Estimates for ideal, clean interfaces

Compound & Method & Remark & Separation work [J m-2] \\
\hline
Pnma Sr₃GeO(100) on P31c Ge₃N₄(101̄0) & ML-estimated r²SCAN+rVV10 & - & 2.9 \\
Fm3̄m Co(110) on Fm3̄m PbS(111) & ML-estimated r²SCAN+rVV10 & this method failed a lab check: work of separation & 2 \\
P4mm PbTiO₃(210) on Pnma ThS₂(100) & ML-estimated r²SCAN+rVV10 & - & 1.2 \\
Fd3̄m C(111) on P3̄m1 Mg₃Sb₂(0001) & ML-estimated r²SCAN+rVV10 & - & 2.4 \\
Pmmn RuB₂(110) on P4/mmm FePt(101) & ML-estimated r²SCAN+rVV10 & - & 3.8 \\
Pbcn FeAl3Si2(001) on R-3m RbNdO2(0001) & ML-estimated r²SCAN+rVV10 & this method failed a lab check: work of separation & 0.5 \\
Fm3̄m ZrB₁₂(100) on Fd3̄m MgIn₂S₄(100) & ML-estimated r²SCAN+rVV10 & this method failed a lab check: work of separation & 1.5 \\
R3̄m PdCoO₂(011̄2) on Fm3̄m Cu(111) & ML-estimated r²SCAN+rVV10 & - & 2.2 \\